non-crystalline Sb24Ge19S57 / ML-DFT-r2SCAN (remark: a learned potential made the glass) / total dielectric constant (electronic + ionic): 14.1
Fe2B(101) (I4/mcm)/ZnSnF6(01-12) (R-3) interface / ML-r2SCAN+rVV10 with HSE06 band edges (remark: this method failed a lab check) / φBn: 0.45 eV
Pr2Ni2I (Cmcm, No. 63) / ML-r2SCAN+rVV10 (remark: 4f levels left out) / estimated energy gap: 0.00 eV
Cr4CAs3 (P6_3/mmc, No. 194) / ML-DFT-PBEsol / B0: 193 GPa
C5H5N2ScO4 (P-1) / ML-r2SCAN+rVV10 (remark: without LO-TO splitting) / highest phonon wavenumber at q = 0 (without LO–TO splitting): 3488 cm^-1
Ti4CoCu3Sb4 (P-3m1, No. 164) / ML-DFT-r2SCAN / B0: 116 GPa
KTaO3/LaScO3 on K0.5Ag0.5NbO3(001) / an ML model of a dielectric-dependent hybrid with spin–orbit coupling (remark: this method failed a lab check) / conduction band lineup (LaScO3 measured from KTaO3): 2.62 eV
niobium(V) oxide (Nb2O5) (P2_12_12_1, No. 19) / ML-DFT-r2SCAN (remark: without LO-TO splitting) / highest phonon wavenumber at q = 0 (without LO–TO splitting): 955 cm^-1
barium selenide (BaSe) (Fm-3m, No. 225), (100)-oriented surface / ML-DFT-r2SCAN / VBM depth below vacuum: 4.47 eV
Ba2CaPuO6 (C2/m, No. 12) / ML-r2SCAN+U / modulus of elasticity in shear: 42.8 GPa
Li3Ag2AuGa4Al2O12 (C2/m, No. 12), (001)-oriented surface / ML-DFT-r2SCAN / VBM depth below vacuum: 3.17 eV
AlInN2(010) (Pmc2_1) [wurtzite (10-10)] on an YAlO3(100) (Pnma) substrate / ML-r2SCAN+rVV10 with HSE06 band edges / valence band lineup (AlInN2 measured from YAlO3): 2.15 eV
NbO on an AlGaAs2(001) substrate / ML-DFT-r2SCAN / interfacial energy γ: -0.68 J/m^2
Zr2Ag on a Si(001) substrate / ML-DFT-r2SCAN / interfacial energy γ: -1.03 J/m^2
non-crystalline 72SiO2-15BaO-13GeO2 (mol%) / ML-r2SCAN+rVV10 (remark: a learned potential made the glass) / elastic modulus: 57 GPa
ScZr2Bi (I-4), Bi and Sc on each other's sites, charge: 0 / ML-DFT-r2SCAN / swap energy ΔE_swap for two nearby atoms: 1.70 eV
InMo3Se3 (P6_3/m, No. 176) / ML-DFT-r2SCAN / B0: 38.6 GPa
TlCrSeO6 (P-3m1) / ML-DFT-HSE06 / estimated energy gap: 1.52 eV
Pb15TiO17 (I4mm) / ML-DFT-r2SCAN (remark: without LO-TO splitting) / highest phonon wavenumber at q = 0 (without LO–TO splitting): 687 cm^-1
ZrSeSI2 (P-1, No. 2) / ML-r2SCAN+rVV10 / conduction-band effective mass: 3.3 m0
TiPdZn6 (P-4, No. 81) / ML-DFT-r2SCAN / intraband plasma frequency: 3.36 eV
Nb4TiIrC2 (P-6m2, No. 187), (0001)-oriented surface / ML-RPBE / Ead of H using RPBE: -1.01 eV
YCrCoGe2 (P4/nmm, No. 129), (102)-oriented surface / ML-DFT-r2SCAN / E_surf: 1.47 J/m^2
Ba5MoN4 (P4/nbm, No. 125) / ML-DFT-r2SCAN / intraband plasma frequency: 1.52 eV